Estimated by a model fitted to DFT

Pd7Se2 (001) (P2_1/c) grown on Re (10-10) (P6_3/mmc) | ML-predicted r²SCAN+rVV10 | W_sep: 3.5 J/m2